Machine-learning estimates, not calculations

Task: estimate the surrogate HSE06 result for the Pt_Si-K_i complex in c-Si (remark: shallow levels aren't counted).
Answer: transition level below conduction band (+2/+1) 1.13 eV

Q: What does ML-r2SCAN give for diffusion of interstitial oxygen in AsGa in #216 (zinc-blende, neutral charge state)?
A: The migration barrier is 1.96 eV.

Q: What does ML-estimated HSE06 give for the P_C-Be_i complex in diamond (C)?
A: The binding energy (positive if they attract) (P_C(0) + Be_i(0) + e⁻ → P_C–Be_i(-1)) is 1.04 eV.

Task: estimate the estimated HSE06 result for the Ti_Cu-Zn_Cu complex in cuprite Cu2O.
Answer: binding energy (positive if they attract) (Fermi level at the conduction band's bottom) 0.5 eV

Q: What does ML-HSE06 give for the Ti_Ga-V_Ga complex in GaInO4Zn in #10 (compositionally ordered alloy)?
A: The binding energy (positive if they attract) (between neutral defects) is 2.03 eV.

Task: estimate the estimated r2SCAN result for V_Zr-mediated Cu_Zr diffusion in O2Zr in #137 (tetragonal, 6- charge state).
Answer: migration barrier 2.6 eV

Q: What does ML-predicted HSE06 give for the C_Sn-V_Sn complex in rutile O2Sn?
A: The binding energy (positive if they attract) (C_Sn(+1) + v_Sn(0) → C_Sn–v_Sn(+1)) is 1.8 eV.

Task: estimate the ML-predicted HSE06 result for the Hf_In-V_In complex in bixbyite In2O3 in #206.
Answer: binding energy (positive if they attract) (Hf_In(+1) + v_In(0) → Hf_In–v_In(+1)) 0.49 eV